Formula  Method  Remark  Static dielectric constant
a-Ta2O5–BaO (62.6 mol% Ta2O5, 37.4 mol% BaO)  ML-r2SCAN  a learned potential made the glass  17.0